Machine-learning estimates for possibly hypothetical materials (not calculations):

According to ML-r²SCAN+rVV10, CuSc2O3(TeO3) (space group P-1) has a mean electron mass of 8.6 m_e.